Values estimated by a neural network for real and hypothetical materials (not first-principles results).

compound, symmetry, system, theory, remark, result
KNdS2, "R-3m, rhombohedral", "S-site Se (Se_{S}), in the growth that favours it most", ML-r²SCAN+rVV10 with HSE06 band edges, further charges may be stable, ΔEf(q = 0) with the Fermi energy at the VBM 0.28 eV
Ge2MnZrS6, "P21/c, monoclinic", -, ML-r2SCAN, -, splitting between the top valence band and the next same-spin band 0.017 eV